{"formula": "Al₀.₅Zr₀.₅O₁.₂₇N₀.₃₂/InAs", "xc": "ML-r²SCAN with hybrid band edges", "remark": "a learned potential made the glass; this method failed a lab check", "electron barrier [eV]": 2.8}
{"formula": "Nb₀.₆Hf₀.₄O₂.₃/1L MoSe₂", "xc": "ML-r²SCAN with hybrid band edges", "remark": "a learned potential made the glass; this method failed a lab check", "electron barrier [eV]": 0.4}
{"formula": "amorphous Sn0.8Zr0.2O2 on Si", "xc": "ML-r²SCAN with hybrid band edges, after melting in r²SCAN", "remark": "this method failed a lab check", "electron barrier [eV]": -0.9}
{"formula": "Ga₀.₉P₀.₁O₁.₆/1L MoSe₂", "xc": "ML-r²SCAN with hybrid band edges", "remark": "a learned potential made the glass; this method failed a lab check", "electron barrier [eV]": -0.1}
{"formula": "amorphous Al0.7Y0.3O1.5 on GaN", "xc": "ML-r²SCAN with hybrid band edges", "remark": "a learned potential made the glass; this method failed a lab check", "electron barrier [eV]": 2.1}
{"formula": "amorphous Sm0.6B0.4O1.5 on 4H-SiC", "xc": "ML-r²SCAN with hybrid band edges", "remark": "a learned potential made the glass; this method failed a lab check; 4f levels left out", "electron barrier [eV]": 0.9}
{"formula": "Si₀.₉P₀.₁Se₂.₀₅/SiGe₃", "xc": "ML-r²SCAN with hybrid band edges", "remark": "a learned potential made the glass; this method failed a lab check", "electron barrier [eV]": 1.9}
{"formula": "amorphous Al0.8La0.2O1.5 on GaAs", "xc": "ML-r²SCAN with hybrid band edges", "remark": "a learned potential made the glass; this method failed a lab check", "electron barrier [eV]": 2.3}
{"formula": "Be₀.₆Ge₀.₄O₁.₄/GaP", "xc": "ML-r²SCAN with hybrid band edges", "remark": "a learned potential made the glass; this method failed a lab check", "electron barrier [eV]": 1.2}
{"formula": "amorphous Ta2O5 on InGaP2", "xc": "ML-r²SCAN with hybrid band edges", "remark": "a learned potential made the glass; this method failed a lab check", "electron barrier [eV]": 1.2}
{"formula": "Sc₀.₆B₀.₄O₁.₅/1L MoS₂", "xc": "ML-r²SCAN with hybrid band edges", "remark": "a learned potential made the glass; this method failed a lab check", "electron barrier [eV]": 2.8}
{"formula": "Nb₀.₉Sn₀.₁O₂.₄₅/GaAs", "xc": "ML-r²SCAN with hybrid band edges", "remark": "a learned potential made the glass; this method failed a lab check", "electron barrier [eV]": 0.5}